Estimates for ideal, clean interfaces

estimated r²SCAN+rVV10 predicts that TiAl (101)/Be (10-10) has a work of separation of 3.39 J/m².